Machine-learning estimates, not calculations

With ML-predicted HSE, we obtain for the Re<sub>In</sub>-Y<sub>In</sub> complex in zinc-blende InP a binding energy for E<sub>F</sub> = E<sub>v</sub> + E<sub>g</sub>/2 (positive if bound) of 0.1 eV.

Calculations on As on Zn's site next to Ca on Zn's site in ZnTe (space group F-43m) with ML-HSE yield a binding energy for neutral pair from neutral constituents (positive if bound) of 0.23 eV.

With ML-HSE, we obtain for Hf-site La complexed with vanadium at an interstitial site in m-HfO<sub>2</sub> a binding energy for (La<sub>Hf</sub>-vanadium<sub>i</sub>)′ from La<sub>Hf</sub>′ + vanadium<sub>i</sub><sup>×</sup> (positive if bound) of 0.36 eV.

With ML-predicted HSE, we obtain for the Cl<sub>O</sub>-In<sub>Sn</sub> complex in alpha-SnO a binding energy for neutral pair from neutral constituents (positive if bound) of 0.97 eV.

Calculations on the Ag<sub>W</sub>-Fe<sub>W</sub> complex in 2H-WS<sub>2</sub> (space group P6<sub>3</sub>/mmc, hexagonal) with ML-estimated HSE yield a binding energy for (Ag<sub>W</sub>-Fe<sub>W</sub>)<sup>×</sup> from Ag<sub>W</sub><sup>×</sup> + Fe<sub>W</sub><sup>×</sup> (positive if bound) of 0.35 eV.

Calculations on the Ag<sub>Si</sub>-B<sub>Si</sub> complex in α-quartz SiO<sub>2</sub> (space group P3<sub>2</sub>21, trigonal) with surrogate HSE yield a binding energy for (Ag<sub>Si</sub>-B<sub>Si</sub>)′′′ from Ag<sub>Si</sub>′′ + B<sub>Si</sub>′ (positive if bound) of -0.58 eV.

Calculations on the H<sub>C</sub>-S<sub>C</sub> complex in 4H-SiC with ML-predicted HSE yield a binding energy for (H<sub>C</sub>-S<sub>C</sub>)<sup>•</sup> from H<sub>C</sub>′ + S<sub>C</sub><sup>••</sup> (positive if bound) of 1.7 eV.

Calculations on the Al<sub>Zr</sub>-C<sub>Zr</sub> complex in monoclinic ZrO<sub>2</sub> with ML-predicted HSE yield a binding energy for (Al<sub>Zr</sub>-C<sub>Zr</sub>)<sup>•••</sup> from Al<sub>Zr</sub><sup>•</sup> + C<sub>Zr</sub><sup>••</sup> (positive if bound) of 1.17 eV.

Calculations on the Be<sub>Sn</sub>-H<sub>i</sub> complex in tetragonal rutile SnO<sub>2</sub> with ML-estimated HSE yield a binding energy for p-type limit, E<sub>F</sub> = E<sub>v</sub> (positive if bound) of 0.39 eV.

With ML-estimated HSE, we obtain for Ga on Si's site next to Pd on Si's site in diamond cubic Si (space group Fd-3m) a binding energy for (Ga<sub>Si</sub>-Pd<sub>Si</sub>)<sup>×</sup> from Ga<sub>Si</sub>′ + Pd<sub>Si</sub><sup>•</sup> (positive if bound) of 0.8 eV.

With ML-predicted HSE, we obtain for the C<sub>i</sub>-Li<sub>i</sub> complex in zinc-blende GaAs a binding energy for n-type limit, E<sub>F</sub> = E<sub>c</sub> (positive if bound) of 0.85 eV.

Calculations on the B<sub>Ga</sub>-Cr<sub>i</sub> complex in wurtzite GaN (space group P6<sub>3</sub>mc, hexagonal) with ML-HSE yield a binding energy for (B<sub>Ga</sub>-Cr<sub>i</sub>)<sup>••</sup> from B<sub>Ga</sub><sup>×</sup> + Cr<sub>i</sub><sup>••</sup> (positive if bound) of 1.3 eV.

Calculations on the Ca<sub>Al</sub>-Mn<sub>i</sub> complex in wurtzite AlN (space group P6<sub>3</sub>mc, hexagonal) with estimated HSE yield a binding energy for (Ca<sub>Al</sub>-Mn<sub>i</sub>)<sup>•</sup> from Ca<sub>Al</sub>′ + Mn<sub>i</sub><sup>••</sup> (positive if bound) of 1.58 eV.

With ML-predicted HSE, we obtain for the In<sub>Ti</sub>-P<sub>Ti</sub> complex in anatase TiO<sub>2</sub> a binding energy for (In<sub>Ti</sub>-P<sub>Ti</sub>)<sup>••</sup> from In<sub>Ti</sub><sup>•</sup> + P<sub>Ti</sub><sup>•</sup> (positive if bound) of 0.34 eV.

Calculations on the F<sub>P</sub>-Cl<sub>i</sub> complex in cubic GaP with estimated HSE yield a binding energy for neutral pair from neutral constituents (positive if bound) of 2 eV.

Calculations on the Be<sub>Ga</sub>-N<sub>i</sub> complex in zinc-blende GaSb with ML-estimated HSE yield a binding energy for (Be<sub>Ga</sub>-N<sub>i</sub>)′′ from Be<sub>Ga</sub>′ + N<sub>i</sub>′ (positive if bound) of 0.01 eV.

Calculations on the In<sub>Ge</sub>-K<sub>i</sub> complex in α-Ge with surrogate HSE yield a binding energy for (In<sub>Ge</sub>-K<sub>i</sub>)<sup>×</sup> from In<sub>Ge</sub>′ + K<sub>i</sub><sup>•</sup> (positive if bound) of 0.43 eV.

With ML-estimated HSE, we obtain for W on Ce's site next to a vacancy of O in ceria (CeO2) (space group Fm-3m) a binding energy for neutral pair from neutral constituents (positive if bound) of 0.6 eV.

Calculations on the Sb<sub>Ga</sub>-O<sub>i</sub> complex in β-Ga<sub>2</sub>O<sub>3</sub> (space group C2/m, monoclinic) with ML-HSE yield a binding energy for neutral pair from neutral constituents (positive if bound) of 2.49 eV.

With ML-estimated HSE, we obtain for the Nb<sub>B</sub>-Ti<sub>B</sub> complex in hexagonal BN a binding energy for (Nb<sub>B</sub>-Ti<sub>B</sub>)<sup>×</sup> from Nb<sub>B</sub><sup>×</sup> + Ti<sub>B</sub><sup>×</sup> (positive if bound) of 1.13 eV.

Calculations on the Li<sub>In</sub>-K<sub>i</sub> complex in bixbyite In<sub>2</sub>O<sub>3</sub> with ML-HSE yield a binding energy for neutral pair from neutral constituents (positive if bound) of 2.71 eV.

Calculations on the Fe<sub>Zn</sub>-Hf<sub>Zn</sub> complex in zinc-blende ZnS with surrogate HSE yield a binding energy for (Fe<sub>Zn</sub>-Hf<sub>Zn</sub>)<sup>×</sup> from Fe<sub>Zn</sub><sup>×</sup> + Hf<sub>Zn</sub><sup>×</sup> (positive if bound) of 0.33 eV.

With estimated HSE, we obtain for Br on O's site next to Se on O's site in hexagonal La2O3 (space group P-3m1) a binding energy for (Br<sub>O</sub>-Se<sub>O</sub>)<sup>•</sup> from Br<sub>O</sub><sup>•</sup> + Se<sub>O</sub><sup>×</sup> (positive if bound) of 0.44 eV.

Calculations on the B<sub>Mo</sub>-F<sub>S</sub> complex in 2H-MoS<sub>2</sub> (space group P6<sub>3</sub>/mmc, hexagonal) with ML-predicted HSE yield a binding energy for (B<sub>Mo</sub>-F<sub>S</sub>)<sup>×</sup> from B<sub>Mo</sub>′ + F<sub>S</sub><sup>•</sup> (positive if bound) of 1.3 eV.

With ML-predicted HSE, we obtain for the Cd<sub>Zr</sub>-Ti<sub>Zr</sub> complex in ordered Hf<sub>0.5</sub>Zr<sub>0.5</sub>O<sub>2</sub> (space group Pc, monoclinic) (ordered alloy phase) a binding energy for (Cd<sub>Zr</sub>-Ti<sub>Zr</sub>)′′′ from Cd<sub>Zr</sub>′′ + Ti<sub>Zr</sub>′ (positive if bound) of -0.15 eV.

Calculations on the C<sub>O</sub>-Na<sub>i</sub> complex in quartz-type GeO<sub>2</sub> with ML-predicted HSE yield a binding energy for (C<sub>O</sub>-Na<sub>i</sub>)<sup>•••</sup> from C<sub>O</sub><sup>••</sup> + Na<sub>i</sub><sup>•</sup> (positive if bound) of -0.97 eV.

With ML-predicted HSE, we obtain for the C<sub>Al</sub>-W<sub>Al</sub> complex in α-Al<sub>2</sub>O<sub>3</sub> (space group R-3c, rhombohedral) a binding energy for p-type limit, E<sub>F</sub> = E<sub>v</sub> (positive if bound) of -0.73 eV.

With estimated HSE, we obtain for the B<sub>Zr</sub>-La<sub>Zr</sub> complex in zircon (ZrSiO<sub>4</sub>) a binding energy for (B<sub>Zr</sub>-La<sub>Zr</sub>)′′ from B<sub>Zr</sub>′ + La<sub>Zr</sub>′ (positive if bound) of 0.28 eV.

With ML-HSE, we obtain for the Al<sub>C</sub>-Co<sub>i</sub> complex in C (space group Fd-3m, cubic) a binding energy for neutral pair from neutral constituents (positive if bound) of 4.65 eV.

Calculations on Zn on La's site next to a vacancy of O in rhombohedral LaAlO3 (space group R-3c) with ML-estimated HSE yield a binding energy for (Zn<sub>La</sub>-V<sub>O</sub>)<sup>×</sup> from Zn<sub>La</sub>′ + V<sub>O</sub><sup>•</sup> (positive if bound) of 0.6 eV.

Calculations on the La<sub>Al</sub>-Sr<sub>Al</sub> complex in zinc-blende AlAs with ML-HSE yield a binding energy for p-type limit, E<sub>F</sub> = E<sub>v</sub> (positive if bound) of 0.17 eV.

Calculations on the Mo<sub>Sc</sub>-Ta<sub>Sc</sub> complex in C-type Sc<sub>2</sub>O<sub>3</sub> with ML-estimated HSE yield a binding energy for (Mo<sub>Sc</sub>-Ta<sub>Sc</sub>)′ from Mo<sub>Sc</sub>′ + Ta<sub>Sc</sub><sup>×</sup> (positive if bound) of 0.78 eV.